Estimates from a network trained on simulations (not calculations):

Task: estimate the ML-r2SCAN+U result for NaGa<sub>2</sub>Cr<sub>2</sub>O<sub>4</sub> (space group P-3m1).
Answer: ΔH<sub>f</sub> -1.8 eV/atom

Q: What does ML-DFT (r2SCAN) give for RbCaI<sub>3</sub> (space group Pmm2)?
A: The ΔH<sub>f</sub> is -1.8 eV/atom.

Task: estimate the ML-r2SCAN+rVV10 result for VTcTe2O12 (space group P21).
Answer: ΔH<sub>f</sub> -1.4 eV/atom

Q: What does ML-r2SCAN+rVV10 give for K<sub>2</sub>BaCl<sub>3</sub>F (space group Pna2<sub>1</sub>)?
A: The ΔH<sub>f</sub> is -2.8 eV/atom.

Task: estimate the ML-DFT (r2SCAN) result for Y<sub>2</sub>Al<sub>2</sub>Co (space group C2/c).
Answer: ΔH<sub>f</sub> -0.4 eV/atom

Q: What does ML-DFT (r2SCAN) give for GeV6S8 (space group R-3)?
A: The ΔH<sub>f</sub> is -1.1 eV/atom.

Task: estimate the ML-DFT (r2SCAN) result for YMgPdCu (space group F-43m).
Answer: ΔH<sub>f</sub> -0.5 eV/atom

Q: What does ML-DFT (r2SCAN) give for NiIn<sub>6</sub>TiO<sub>12</sub> (space group R3c)?
A: The ΔH<sub>f</sub> is -2.0 eV/atom.